Estimates for ideal, clean interfaces

Formula & Method & Remark & Work of separation [J/m²] \\
\hline
Pmmn CuTe(001) deposited on Fm3̄m Cu(110) & ML-predicted r²SCAN+rVV10 & - & 1.2 \\
P6/mmm BaAg5(10-10) on P4/mmm CuAu(001) & ML-predicted r²SCAN+rVV10 & - & 2.55 \\
Zn(0001) coating on CdF₂(111) & ML-predicted r²SCAN+rVV10 & this method failed a lab check: a work of adhesion's change between two substrates & 0.65 \\
Pm3̄m LaB₆(111) deposited on R3̄m Ba₃Nb₂O₈(0001) & ML-predicted r²SCAN+rVV10 & this method failed a lab check: work of separation & 0.9 \\
P6₃/mmc Tc(101̄1) deposited on Cmcm Ta₃N₅(001) & ML-predicted r²SCAN+rVV10 & this method failed a lab check: work of separation & 3.57 \\
Fd-3m LaMg2(100) on P42/mnm RuO2(110) & ML-predicted r²SCAN+rVV10 & - & 4.17 \\
P6₃/mmc V₂GaC(0001) deposited on I4/mmm Y₂BiO₂(001) & ML-predicted r²SCAN+rVV10 & - & 2.99 \\
C2/m Ni₃Sn₄(100) deposited on R3̄m RbLuS₂(0001) & ML-predicted r²SCAN+rVV10 & this method failed a lab check: work of separation & 0.37 \\
P6₃/mmc Zr(101̄0) deposited on P6₃/mmc La(0001) & ML-predicted r²SCAN+rVV10 & - & 2.56 \\
I4/mcm CuAl2(211) on Pm-3m LiTl(100) & ML-predicted r²SCAN+rVV10 & - & 1.45 \\
Fm3̄m Yb(100) deposited on Pnma SrRuO₃(010) & ML-predicted r²SCAN+rVV10 & - & 4.45 \\
F4̄3m GaP(110) deposited on P4̄m2 HgCdTe₂(112) [zincblende (110)] & ML-predicted r²SCAN+rVV10 & - & 0.61 \\
P4/nmm CuMnAs(001) deposited on Fm3̄m LaMg₃(100) & ML-predicted r²SCAN+rVV10 & - & 2.61 \\
Cmcm TaB(111) deposited on Cmmm Ta₅B₆(010) & ML-predicted r²SCAN+rVV10 & - & 5.71 \\
Cmcm TaB(010) deposited on Pnma PdGe(111) & ML-predicted r²SCAN+rVV10 & - & 3.86 \\
Cu(111) on Al-ended Ti3AlC2(0001) (312 MAX structure) & ML-predicted r²SCAN+rVV10 & this method has passed no lab check, and failed one on pairs that react & 3.21 \\
P4̄m2 Si₃Ge(110) [diamond structure (100)] deposited on I4̄2d ZnSiAs₂(100) & ML-predicted r²SCAN+rVV10 & - & 1.48 \\
Pm3̄m TbHg(111) deposited on Fd3̄m Si(111) & ML-predicted r²SCAN+rVV10 & this method failed a lab check: work of separation & 2.79 \\
Fm-3m Al(110) on Pnma FeB(210) & ML-predicted r²SCAN+rVV10 & - & 2.42 \\
Pm-3m TbHg(100) on Cmce Ga(001) & ML-predicted r²SCAN+rVV10 & - & 2.42 \\
F-43m SiGe(110) on P21/m ZrSe3(001) & ML-predicted r²SCAN+rVV10 & - & 0.5 \\
Im-3m Li(100) on Pm-3m CoAl(100) & ML-predicted r²SCAN+rVV10 & - & 2.86 \\
I4₁/amd YSi₂(001) deposited on P6₃mc ZnS(101̄0) & ML-predicted r²SCAN+rVV10 & this method failed a lab check: work of separation & 0.77 \\
P6₄22 TaSi₂(101̄1) deposited on I4/mmm Hf₃Te₂(001) & ML-predicted r²SCAN+rVV10 & - & 0.7 \\